Surrogate-model predictions

[ML-r2SCAN+rVV10] dysprosium chloride (001) (Cmcm) on top of tungsten disulfide (0001) (P6_3/mmc): work of separation (WoS) = 0.2 J m-2
[ML-r2SCAN+rVV10] iridium (110) (Fm-3m) on top of iron rhodium (110) (Pm-3m): work of separation (WoS) = 5.2 J m-2
[ML-r2SCAN+rVV10] Hf3AlN (001) (Cmcm) on top of barium antimonate (11-20) (P-31m) (remark: this method failed a lab check: work of separation): work of separation (WoS) = 4 J m-2
[ML-r2SCAN+rVV10] molybdenum disilicide (110) (I4/mmm) on top of PbTi3O7 (001) (P2_1/m) (remark: this method failed a lab check: work of separation): work of separation (WoS) = 1.3 J m-2
[ML-r2SCAN+rVV10] lutetium oxide (100) (Ia-3) on top of strontium oxide (100) (Fm-3m): work of separation (WoS) = 1.2 J m-2
[ML-r2SCAN+rVV10] In(101) on ZnWO4(010) (wolframite structure) (remark: this method failed a lab check: a work of adhesion's change between two substrates): interfacial cleavage energy = 0.5 J m-2
[ML-r2SCAN+rVV10] dititanium nitride (111) (P4_2/mnm) on top of Ti5Se4 (110) (I4/m): work of separation (WoS) = 2.1 J m-2
[ML-r2SCAN+rVV10] V3B4 (001) (Immm) on top of TiRe (100) (Pm-3m): work of separation (WoS) = 8.9 J m-2
[ML-r2SCAN+rVV10] Ia-3 AgSbF6(110) on Fm-3m Rb2O(110): work of separation (WoS) = 1 J m-2
[ML-r2SCAN+rVV10] Pd3B (001) (Pnma) on top of hafnium disulfide (0001) (P-3m1) (remark: this method failed a lab check: work of separation): work of separation (WoS) = 0.9 J m-2
[ML-r2SCAN+rVV10] Ti3O (0001) (P-31c) on top of silica (101) (I-42d) (remark: this method failed a lab check: work of separation): work of separation (WoS) = 3.7 J m-2
[ML-r2SCAN+rVV10] nickel monoboride (110) (Cmcm) on top of Ba2Nb5O9 (001) (P4/mmm): work of separation (WoS) = 1.7 J m-2
[ML-r2SCAN+rVV10] YGe (001) (Cmcm) on top of dicesium trisulfide (110) (Cmc2_1) (remark: this method failed a lab check: work of separation): work of separation (WoS) = 0.9 J m-2
[ML-r2SCAN+rVV10] nickel (111) (Fm-3m) on top of tetrairon nitride (111) (Pm-3m): work of separation (WoS) = 4.7 J m-2
[ML-r2SCAN+rVV10] BaZrN2 (001) (P4/nmm) on top of silicon diselenide (110) (Ibam): work of separation (WoS) = 0.3 J m-2
[ML-r2SCAN+rVV10] PdGa (100) (P2_13) on top of sodium fluoride (100) (Fm-3m) (remark: this method failed a lab check: work of separation): work of separation (WoS) = 0.4 J m-2
[ML-r2SCAN+rVV10] P21/c Co2Al9(001) on I-4 Cu2ZnGeTe4(001) (remark: this method failed a lab check: work of separation): work of separation (WoS) = 1.6 J m-2
[ML-r2SCAN+rVV10] NdCd (100) (Pm-3m) on top of Cu3Au (100) (Pm-3m): work of separation (WoS) = 3.2 J m-2
[ML-r2SCAN+rVV10] molybdenum (111) (Im-3m) on top of CoPt (100) (P4/mmm): work of separation (WoS) = 4.7 J m-2
[ML-r2SCAN+rVV10] pentatungsten trisilicide (100) (I4/mcm) on top of tantalum (110) (Im-3m): work of separation (WoS) = 3.7 J m-2
[ML-r2SCAN+rVV10] Ru2Si (001) (Pnma) on top of neodymium oxyselenide (01-11) (P-3m1) (remark: this method failed a lab check: work of separation): work of separation (WoS) = 1.5 J m-2
[ML-r2SCAN+rVV10] AuSn (0001) (P6_3/mmc) on top of LuMg (100) (Pm-3m): work of separation (WoS) = 3.9 J m-2
[ML-r2SCAN+rVV10] PrHg (100) (Pm-3m) on top of barium orthostannate (001) (I4/mmm) (remark: this method failed a lab check: work of separation): work of separation (WoS) = 1.2 J m-2
[ML-r2SCAN+rVV10] Hf3AlN (001) (Cmcm) on top of dicobalt boride (101) (I4/mcm): work of separation (WoS) = 4.3 J m-2